Surrogate-model predictions

P-31m Li2ZrF6(10-11) on C2/c Y2GeO5(20-1) | surrogate r2SCAN+rVV10 | work of separation 1.3 J/m²
RuAl(111) [Pm-3m]/Rb2PtCl6(111) [Fm-3m] | surrogate r2SCAN+rVV10 (remark: this method failed a lab check: work of separation) | work of separation 1.3 J/m²
P63/mmc V2AlC(0001) on P63mc GaN(11-20) | surrogate r2SCAN+rVV10 (remark: this method failed a lab check: work of separation) | work of separation 3.5 J/m²
Rb2PtCl6(111) [Fm-3m]/MnPS3(001) [C2/m] | surrogate r2SCAN+rVV10 | work of separation 0.2 J/m²
YB2(10-11) [P6/mmm]/Ag2BaSnS4(001) [I222] | surrogate r2SCAN+rVV10 (remark: this method failed a lab check: work of separation) | work of separation 2.2 J/m²
GeTe(111) [Fm-3m]/CdAs2(100) [I4122] | surrogate r2SCAN+rVV10 | work of separation 0.6 J/m²
Fm-3m Pb(100) on Pnma Co2Si(100) | surrogate r2SCAN+rVV10 | work of separation 2.7 J/m²
CuMnAs(100) [P4/nmm]/Mo3B2(110) [P4/mbm] | surrogate r2SCAN+rVV10 | work of separation 3.7 J/m²